These calculated values have been blurred a little, so none is exact.

As for substitutional Ga on Ge or Si sites at the Si0.75Ge0.25/Si(110) interface (1.19×10¹⁴ per cm²) (remark: the alloy is an ordered stand-in), the segregation energy relative to bulk silicon with approximate r²SCAN comes out at -0.18 eV.
At the approximate HSE06 level, the metastable triple donor level (3+/2+) above E_v for a defect pair of a Si-on-N antisite defect and C replacing N (Si_N–C_N) in β-trisilicon tetranitride (remark: the host may rearrange around C_N–Si_N(+2)) is 0.0 eV.
For the pairing energy (neutral defects, > 0 is attractive) for S on C's site next to a vacancy of C in C (Fd-3m), the approximate HSE06 value is about 10.80 eV.
The transition level (8+/6+) above E_v obtained with approximate PBE0 for C on O's site next to S on O's site in monoclinic HfO2 (P21/c) (remark: the host may rearrange around C_O–S_O(+8); C_O–S_O(+8) may not be converged; C_O–S_O(+6) may not be converged; a level of C_O–S_O may be missing) is about 0.91 eV.
Entry for Pnma Na2S5(011) on P-4m2 Si3Ge(110) [diamond structure (100)]: approximate r2SCAN+rVV10 with HSE06 band edges barrier height for electrons going from the substrate to the film = 0.55 eV.
Turning to a Ru (20-21) grain boundary with interstitial C at site 1 and substitutional S at the loose site, the approximate r²SCAN average segregation energy per defect amounts to about -0.90 eV.
With the approximate r²SCAN functional, the energy on the Ga site in the first atomic layer of Al0.5Ga0.5As relative to the main interface site for Al- or Ga-site Be at the Al0.5Ga0.5As-on-GaAs(001) interface (1.56×10¹⁴ per cm²) works out to about 0.1 eV.
The entry for a film of La(110) [Fm-3m] on Sr3SiO(100) [Pnma] (remark: this method failed a lab check: work of separation) records the approximate r2SCAN+rVV10 interfacial work of separation as about 1.1 J m⁻².
With exchange and correlation described by approximate HSE06, the pairing energy (neutral defects, > 0 is attractive) for a defect pair of Zn replacing Ga and Zn replacing Ga (Zn_Ga–Zn_Ga) in zinc blende gallium(III) phosphide is 0.35 eV.
The approximate HSE06 data give the metastable acceptor level (0/-) above E_v for an interstitial H atom (H_i) in monoclinic hafnium dioxide as about 2.69 eV.
Based on approximate HSE06, the pairing energy (Fermi energy at the valence band edge, > 0 is attractive) for a defect pair of a S vacancy and W replacing Mo (V_S–W_Mo) in 2H-molybdenum(IV) sulfide is estimated at about 0.0 eV.
[approximate r²SCAN] The energy of the highest saddle point for an impurity jump for O-vacancy-assisted migration of O-site C in rock salt magnesia (Fm-3m, #225, net charge 0, unpaired electrons: 2) (remark: If the spin changes on the way, to 0 unpaired electrons, the barrier in r2SCAN could be as low as 3.45 eV; If the spin changes on the way, to 0 unpaired electrons, the barrier in HSE06 could be as low as 3.22 eV) is 3.06 eV.
Property: [0 0 1] migration barrier; system: Ni hopping between interstitial positions in zircon-type hafnium orthosilicate (I41/amd, #141, net charge 0); approximate HSE06 value: 0.2 eV.
The entry for Ga- or In-site Al at the In0.25Ga0.75As-on-GaAs(001) interface (1.56×10¹⁴ per cm²) records the approximate r²SCAN interfacial segregation energy relative to bulk GaAs as -0.1 eV.
In this work, the electron barrier height for a Ta(110) [Im-3m]/HfS3(001) [P21/m] stack (remark: this method failed a lab check: a barrier's change between two metals on one substrate) at the approximate r2SCAN+rVV10 with HSE06 band edges level is -0.1 eV.
The approximate HSE06 data give the 3D migration energy barrier E_m for P migration by the interstitial mechanism in Cu2O (Pn-3m, cuprite, charge +1) (remark: At the highest saddle the closed shell isn't the lowest electronic state) as about 1.24 eV.
